SnSe monolayer supported on Cd(10-10) / ML-r2SCAN+rVV10 / unrelaxed work of separation: 0.56 J/m²
GeSe monolayer supported on Sb(01-12) / ML-r2SCAN+rVV10 / unrelaxed work of separation: 0.43 J/m²
GaSe monolayer supported on Ir(111) / ML-r2SCAN+rVV10 / unrelaxed work of separation: 0.88 J/m²
α-In2Se3 monolayer (tetrahedral In down) supported on In(101) / ML-r2SCAN+rVV10 / unrelaxed work of separation: 0.32 J/m²
ZrNCl monolayer supported on MoSi2(110) / ML-r2SCAN+rVV10 / unrelaxed work of separation: 0.40 J/m²
MoSe2 monolayer supported on WSi2(110) / ML-r2SCAN+rVV10 / unrelaxed work of separation: 0.84 J/m²
HfSe2 monolayer supported on TiS2 / ML-r2SCAN+rVV10 / unrelaxed work of separation: 0.24 J/m²
GeS monolayer supported on TaS2 / ML-r2SCAN+rVV10 / unrelaxed work of separation: 0.37 J/m²
SnS2 monolayer supported on ZrSiSe / ML-r2SCAN+rVV10 / unrelaxed work of separation: 0.23 J/m²
WSi2N4 monolayer supported on Mg(0001) / ML-r2SCAN+rVV10 / unrelaxed work of separation: 0.21 J/m²
PdSe2 monolayer supported on Pt(110) / ML-r2SCAN+rVV10 / unrelaxed work of separation: 2.01 J/m²
h-BN monolayer supported on Pt3Sn(111) / ML-r2SCAN+rVV10 / unrelaxed work of separation: 0.42 J/m²
monolayer arsenene on Ru(11-20) / ML-r2SCAN+rVV10 / unrelaxed work of separation: 4.71 J/m²
monolayer SnS on Ir(111) / ML-r2SCAN+rVV10 / unrelaxed work of separation: 1.86 J/m²
monolayer PdSe2 on TaSe2 / ML-r2SCAN+rVV10 / unrelaxed work of separation: 0.29 J/m²
monolayer ZrNCl on Re(0001) / ML-r2SCAN+rVV10 / unrelaxed work of separation: 0.45 J/m²
MoTe2 monolayer supported on PtTe / ML-r2SCAN+rVV10 / unrelaxed work of separation: 0.35 J/m²
HfSe2 monolayer supported on Mg(10-10) / ML-r2SCAN+rVV10 / unrelaxed work of separation: 0.64 J/m²
HfS2 monolayer supported on Re(0001) / ML-r2SCAN+rVV10 / unrelaxed work of separation: 1.43 J/m²
monolayer SnS on Cr(110) / ML-r2SCAN+rVV10 / unrelaxed work of separation: 4.24 J/m²
monolayer GaS on Al(100) / ML-r2SCAN+rVV10 / unrelaxed work of separation: 0.27 J/m²
BiOCl monolayer supported on AuAl2(111) / ML-r2SCAN+rVV10 / unrelaxed work of separation: 0.35 J/m²
InSe monolayer supported on Ir(110) / ML-r2SCAN+rVV10 / unrelaxed work of separation: 2.06 J/m²
MoSe2 monolayer supported on IrTe2 / ML-r2SCAN+rVV10 / unrelaxed work of separation: 0.32 J/m²
PdSe2 monolayer supported on Cd(0001) / ML-r2SCAN+rVV10 / unrelaxed work of separation: 0.52 J/m²
α-In2Se3 monolayer (octahedral In down) supported on Nb(110) / ML-r2SCAN+rVV10 / unrelaxed work of separation: 5.91 J/m²
MoTe2 monolayer supported on NiSi2(110) / ML-r2SCAN+rVV10 / unrelaxed work of separation: 0.40 J/m²
GaSe monolayer supported on PdBi2 / ML-r2SCAN+rVV10 / unrelaxed work of separation: 0.27 J/m²
HfSe2 monolayer supported on Ti3C2Cl2 / ML-r2SCAN+rVV10 / unrelaxed work of separation: 0.24 J/m²
ZrS3 monolayer supported on W(110) / ML-r2SCAN+rVV10 / unrelaxed work of separation: 4.91 J/m²
monolayer GaS on VN(100) / ML-r2SCAN+rVV10 / unrelaxed work of separation: 0.49 J/m²
α-In2Se3 monolayer (tetrahedral In down) supported on NiSi2(111) / ML-r2SCAN+rVV10 / unrelaxed work of separation: 0.29 J/m²